{"compound": "In₀.₃₁₂₅Al₀.₃₇₅Ga₀.₃₁₂₅As/InGaAs (In fraction 0.375) heterostructure on InP(001)", "method": "ML-HSE06 + spin-orbit coupling", "remark": "this method failed a lab check", "electron barrier from the first layer into the second [eV]": -0.40}
{"compound": "SnSe(100) [Pnma]/NbGaO₄(110) [I4₁/amd]", "method": "ML-r2SCAN+rVV10 with HSE06 band edges", "valence offset (film less substrate) [eV]": 4.01}
{"compound": "O₄PbZr", "space_group": "No. 30", "method": "ML-DFT-r2SCAN", "shear modulus [GPa]": 58}
{"compound": "O₁₆RaRh₈Sr₃", "space_group": "No. 41", "method": "ML-DFT-r2SCAN", "hole mass [m_e]": 5.1}
{"compound": "I₂NbTe₂(001)", "space_group": "No. 12", "method": "ML-r2SCAN+rVV10", "ionization energy [eV]": 5.08}
{"compound": "cubic La₂Hf₂O₇(110)/orthorhombic SrH₂(100)", "method": "ML-r2SCAN+rVV10 with HSE06 band edges", "valence offset (film less substrate) [eV]": -1.35}
{"compound": "CaNaO₄Ta", "space_group": "No. 62", "method": "ML-DFT-HSE06", "formation energy [eV/atom]": -2.84}
{"compound": "CaO₆S₂", "space_group": "No. 146", "method": "ML-r2SCAN+rVV10", "bulk modulus [GPa]": 16.2}
{"compound": "cubic VN(100) on a fcc Cu(110) substrate, coincidence cell 2", "method": "ML-r2SCAN+rVV10", "remark": "this method failed a lab check", "work of separation [J/m²]": 1.86}
{"compound": "BiNO₅Sr(021)", "space_group": "No. 8", "system": "from the bulk band edges", "method": "ML-DFT-r2SCAN", "ionization energy [eV]": 6.02}
{"compound": "Ca2Co3O8", "space_group": "P-1", "method": "ML-r2SCAN+U and HSE06", "electronic permittivity": 5.91}
{"compound": "CuGeTe4", "space_group": "C2/m", "system": "(20-1) surface", "method": "ML-r2SCAN+rVV10", "work function [eV]": 4.84}
{"compound": "C12H20OS4", "space_group": "P-1", "method": "ML-DFT-r2SCAN", "bulk modulus [GPa]": 9.5}
{"compound": "FeN₂Na₂Zn", "space_group": "No. 5", "method": "ML-DFT-r2SCAN", "bulk modulus [GPa]": 60}
{"compound": "(NH4)2GeCl5·H2O", "space_group": "Pnma", "method": "ML-r2SCAN+U+rVV10", "mean electron effective mass [m_e]": 1.15}
{"compound": "Co₆HfZr₅", "space_group": "No. 71", "method": "ML-DFT-r2SCAN", "plasma frequency [eV]": 4.01}
{"compound": "CrCuO₂", "space_group": "No. 194", "method": "ML-r2SCAN, quasi-harmonic to first order", "mean linear thermal expansion at 300 K by r2SCAN [10⁻⁶/K]": 4.6}
{"compound": "K(110) on CaO(110) (rock salt structure)", "method": "ML-r2SCAN+rVV10 with HSE06 band edges", "electron barrier [eV]": 1.47}
{"compound": "CaHf₂O₈W", "space_group": "No. 65", "method": "ML-r2SCAN and r2SCAN+rVV10", "static dielectric constant": 34.1}
{"compound": "N₂O₇Zr", "space_group": "No. 139", "method": "ML-r2SCAN+rVV10", "mean electron effective mass [m_e]": 1.54}
{"compound": "Rb2Si2O5", "space_group": "C2/c", "method": "ML-DFT-r2SCAN", "hole mass [m_e]": 12.9}
{"compound": "Cu₂FeMg₃Y₃", "space_group": "No. 189", "method": "ML-DFT-r2SCAN", "bulk modulus [GPa]": 61}
{"compound": "W₀.₆₁Nb₀.₁₄Si₀.₂₅ glass", "method": "ML-DFT-r2SCAN", "remark": "a learned potential made the glass", "formation energy [eV/atom]": 0.09}
{"compound": "K₄Na₉O₂₀ScSi₃W₂", "space_group": "No. 15", "method": "ML-DFT-r2SCAN", "bulk modulus [GPa]": 66}
{"compound": "LaYS2F2", "space_group": "P63mc", "method": "ML-DFT-HSE06", "estimated band gap [eV]": 3.46}
{"compound": "CuNiRh₆", "space_group": "No. 12", "method": "ML-DFT-r2SCAN", "estimated band gap [eV]": 0.00}
{"compound": "Ca₉Ga₃La", "space_group": "No. 12", "method": "ML-DFT-r2SCAN", "plasma frequency [eV]": 1.68}
{"compound": "CaHfO₃/La₀.₅Bi₀.₅ScO₃ heterostructure on KTaO₃(001)", "method": "an ML model of a dielectric-dependent hybrid + spin-orbit coupling", "remark": "this method failed a lab check", "electron barrier from the first layer into the second [eV]": -1.49}
{"compound": "Mg3V2O8", "space_group": "Cmce", "method": "ML-DFT-HSE06", "electronic permittivity": 3.47}
{"compound": "Au₃Fe₃Pt₂(104)", "space_group": "No. 123", "method": "ML-DFT-r2SCAN", "work function [eV]": 4.95}
{"compound": "Mo(111)/1L MoTe₂ contact", "method": "ML-r2SCAN+rVV10", "unrelaxed work of separation [J/m²]": 1.66}
{"compound": "DyLiO₂", "space_group": "No. 14", "system": "V_O×, O-rich growth conditions", "method": "ML-DFT-r2SCAN", "formation energy [eV]": 6.97}